Estimated by a model fitted to DFT

formula & space group & system & functional & result \\
\hline
La2O3 & P-3m1 & Te_O bound to a nearest-neighbour O vacancy in charge state 0, hexagonal & ML-predicted HSE06 & migration barrier 3.18 eV \\
ZrO2 & P21/c & migration of interstitial Al, monoclinic, charge +3 & ML-estimated r2SCAN & migration barrier 2.24 eV \\
Al2O3 & - & vacancy-assisted W on Al sites (with V_Al) in charge state -2, corundum & surrogate r2SCAN & migration barrier 2.89 eV \\
HfO2 & P21/c & Ru on interstitial sites carrying total charge +3, monoclinic & ML-estimated r2SCAN & energy barrier for diffusion (excluding formation) 3.49 eV \\
wurtzite GaN & - & Re interstitial in charge state +1 & ML-r2SCAN & diffusion barrier 1.51 eV \\
C & Fd-3m & Nb atom at an interstitial site in charge state 0, diamond-cubic & ML-predicted r2SCAN & migration barrier 2.77 eV \\
ZnSe & - & 0 state of the Zr_Zn–V_Zn complex, zinc-blende & estimated r2SCAN & migration energy 1.61 eV \\
rock-salt TiN & - & Re_N bound to a nearest-neighbour N vacancy & surrogate r2SCAN & migration barrier 3.74 eV \\
rock-salt TiC & - & Y_C–V_C complex & surrogate r2SCAN & hopping barrier for long-range diffusion 5.19 eV \\
YF3 & Pnma & W_int carrying total charge +4, orthorhombic & ML-predicted r2SCAN & hopping barrier for long-range diffusion 2.13 eV \\
anatase TiO2 & - & Mn_Ti bound to a nearest-neighbour Ti vacancy in charge state -1 & ML-r2SCAN & migration barrier 2.39 eV \\
orthorhombic NiSi & - & vacancy-assisted Ga on Si sites (with V_Si) & ML-predicted r2SCAN & diffusion barrier 1.67 eV \\
Si3N4 & - & Lu in interstitial configuration, q = +1, β-phase & ML-estimated r2SCAN & migration barrier 0.41 eV \\
Cu2O & Pn-3m & interstitial tungsten diffusion, cuprite, charge +3 & ML-predicted HSE06 & migration energy 1.36 eV \\
4H-SiC & - & As(Si) diffusing via V(Si) in charge state +2 & ML-predicted r2SCAN & migration barrier 6.09 eV \\
ZrSiO4 & I41/amd & interstitially diffusing Ga carrying total charge +3, zircon-type & surrogate r2SCAN & migration enthalpy 0.3 eV \\
BeO & - & W_int with charge +2, wurtzite & ML-HSE06 & long-range migration barrier 2.22 eV \\
α-quartz SiO2 & - & F_i^+1 & ML-estimated r2SCAN & energy barrier for diffusion (excluding formation) 1.18 eV \\
bixbyite In2O3 & - & B in interstitial configuration, q = -1 & ML-predicted HSE06 & activation energy for migration 2.11 eV \\
wurtzite ZnO & - & P_O + V_O complex in the +1 charge state & estimated r2SCAN & activation energy for migration 1.83 eV \\
HfSiO4 & I41/amd & Ag interstitial in charge state +2, zircon-type & surrogate HSE06 & diffusion barrier 0.26 eV \\
Si2N2O & - & Ru(i) carrying total charge +1, orthorhombic & surrogate r2SCAN & migration energy 0.59 eV \\
fluorite CaF2 & - & Sb_i with charge +1 & ML-r2SCAN & migration barrier 1.17 eV \\
HfZrO4 & Pc & Cu migration by the interstitial mechanism, ordered ferroelectric, charge +2 & ML-estimated r2SCAN & kinetic barrier to long-range diffusion 1.68 eV \\
TaC & Fm-3m & substitutional Mn on the C sublattice diffusing with a C vacancy, rock-salt & ML-r2SCAN & migration barrier 4.12 eV \\
SnO2 & - & Ge atom at an interstitial site in charge state +4, rutile & ML-HSE06 & energy barrier for diffusion (excluding formation) 0.7 eV \\
tetragonal SrTiO3 & - & Ni in interstitial configuration [+4] & surrogate r2SCAN & diffusion barrier 2.17 eV \\
Y2O3 & Ia-3 & Cu in interstitial configuration carrying total charge 0, bixbyite & ML-predicted r2SCAN & activation energy for migration 0.78 eV \\
BN & P63/mmc & interstitial Cr atom in the +3 charge state, hexagonal & ML-r2SCAN & migration barrier 0.88 eV \\
ZnTe & - & Si on Zn moving with a neighbouring V_Zn [-2], zinc-blende & estimated r2SCAN & kinetic barrier to long-range diffusion 1.62 eV \\
ZnS & F-43m & Sc_Zn–V_Zn pair [-1], zinc-blende & estimated r2SCAN & activation energy for migration 1.39 eV \\
Ga2O3 & - & O-site Br with an adjacent O vacancy carrying total charge +1, β-phase & surrogate r2SCAN & hopping barrier for long-range diffusion 3.74 eV \\